Machine-learning estimates, not calculations

A complex of interstitial vanadium and substitutional N on the O site in monoclinic HfO₂ (space group P2₁/c) was studied in ML-estimated HSE06 hybrid DFT (remark: shallow levels aren't counted), where its E_c − ε(4+/2+) equals 4.76 eV.